Estimated by a model fitted to DFT

## cubic ZrC (100) grown on tetragonal TaTe₄ (100)
ML-predicted r²SCAN+rVV10 results
work of separation (WoS): 0.8 J/m^2

## P-6m2 WC(11-20) on C2/c Pd5B2(100)
ML-predicted r²SCAN+rVV10 results
work of separation (WoS): 4.4 J/m^2

## C15 YRh₂ (100) grown on cubic ScAs (100)
ML-predicted r²SCAN+rVV10 results
work of separation (WoS): 2.6 J/m^2

## cubic TaC (100) grown on tetragonal FePd (101)
ML-predicted r²SCAN+rVV10 results
work of separation (WoS): 2.5 J/m^2